These calculated values have been blurred a little, so none is exact

approximate HSE06 predicts that Sr on Hf's site next to Ti on Hf's site in HfO2 in Pca21 has an association energy (positive = bound) for Sr<sub>Hf</sub><sup>2-</sup> + Ti<sub>Hf</sub><sup>0</sup> -> (Sr<sub>Hf</sub>-Ti<sub>Hf</sub>)<sup>2-</sup> of 0.43 eV.